Approximate values: calculated results with some random noise added.

Modelling Sr on La's site next to Y on La's site in hexagonal La2O3 (P-3m1) (remark: the host may rearrange around Sr_La–Y_La(+1)) with approximate HSE06, one finds that the ε(1+/0) − E_v is about 0.77 eV.
Applied to C on Si's site next to interstitial Li in alpha-quartz SiO2 (P3221) (remark: C_Si–Li_i can rearrange into a lower defect), approximate HSE06 gives the ε(1+/0) − E_v as 5.00 eV.
Note on Sc on Hf's site next to Sr on Hf's site in HfO2 (Pca21) (remark: the host may rearrange around Sc_Hf–Sr_Hf(+1)): ε(1+/0) − E_v with approximate HSE06 is 1.03 eV.
Going by approximate PBE0, the ε(0/2-) − E_v for Mg on Hf's site next to Zr on Hf's site in monoclinic HfO2 (P21/c) should be about 1.50 eV.
If approximate r2SCAN is used for interstitial H in beta-Si3N4 (P63/m), the resulting ε(1+/1-) − E_v is 3.14 eV.
